ML estimates for real and hypothetical materials (not first-principles results):

N vacancy diffusion in Zr2CuN (P6_3/mmc, #194) (path: the easiest) was studied in ML-r2SCAN on a learned potential's paths, where its migration barrier equals 2.3 eV.

Within ML-r2SCAN on a learned potential's paths, Mo migration by the vacancy mechanism in Gd2Y2Mo3O15 (P1) (charge: 1, path: the easiest) is found to have a migration barrier of 2.3 eV.

Li vacancy diffusion in LiInS2 (P-4m2, #115) (ion charge: 1, path: the easiest) was studied in ML-HSE06 on a learned potential's paths, where its migration barrier equals 0.9 eV.

Interstitial Zn diffusion in ordered ZnS0.125Se0.875 (F-43m, #216) (ion charge: 2, path: the easiest) was studied in ML-HSE06 on a learned potential's paths, where its migration barrier equals 0.7 eV.